Surrogate-model predictions

Pm-3n W(100) on P-3m1 Nd2O3(01-11) was studied in ML-estimated r2SCAN+rVV10 (remark: this method failed a lab check: work of separation), where its separation work equals 2.11 J/m².
a film of LaCu2 (10-11) [P6/mmm] on RbSmSe2 (0001) [R-3m] was studied in ML-estimated r2SCAN+rVV10 (remark: this method failed a lab check: work of separation), where its separation work equals 0.41 J/m².
Pna21 MgGeN2(120) on C2/c BiVO4(110) was studied in ML-estimated r2SCAN+rVV10, where its separation work equals 1.54 J/m².
a film of PdCu3 (110) [Pm-3m] on CuAlTe2 (110) [I-42d] was studied in ML-estimated r2SCAN+rVV10 (remark: this method failed a lab check: work of separation), where its separation work equals 1.75 J/m².